All values below are estimates from a machine-learned model of what the named method would give, not calculations or measurements. Some random noise has been added.

In the case of the Au(111)/rock salt-type TiN(001) interface with 1.3e15 Mn atoms per square centimetre (remark: this method has passed no lab check, and failed one on pairs that react), the relaxed separation work (lower of the values for leaving the impurity on the film or on the substrate) from estimated r2SCAN+rVV10 is 3.58 J/m².
When the W_i defect in the first coordination shell of a single Ca atom replacing Ge in SiGe, ordered as zinc blende (the real alloy is random) (remark: all defects neutral) is treated with estimated HSE06, the defect-pair binding energy is 1.8 eV.
We consider a pair of adjacent defects in monolayer MoSe2 comprising Hf at a site normally held by Mo and one Ta atom adsorbed on the sheet, for which the estimated HSE06 binding energy (neutral pair relative to its separate neutral parts, positive if bound) is about 1.5 eV.
In the estimated HSE06 description of the nearest-neighbour configuration of a single Sn atom replacing Ge and one Fe atom in place of a host Si atom in SiGe, ordered as zinc blende (the real alloy is random), the binding energy (drop in energy from two distant neutral defects to one neutral pair) is about 0.26 eV.
For Ta at a site normally held by Ge paired with the Ag_i defect at nearest-neighbour distance in rutile GeO2, we find the estimated HSE06 binding energy (cost of moving the two defects far apart, all species neutral) to be 0.2 eV.
The estimated HSE06 result for the pairing energy (isolated neutral defects minus neutral pair, positive if bound) of Se at a site normally held by O in the first coordination shell of Pd substituting for Si in Si2N2O is 2.0 eV.
The relaxed interfacial work of separation obtained with estimated r2SCAN for the Al(111)/AlF3(01-12) (rhombohedral trifluoride structure) boundary decorated with H at 6.9 atoms per nm² (remark: not checked against measurements) is 0.80 J/m2.
Entry for a single Pt interstitial added to a vacancy with two As on neighbouring lattice sites in germanium: estimated HSE06 incremental binding energy (separate cluster and interstitial minus the combined complex, all neutral) = about 3.9 eV.
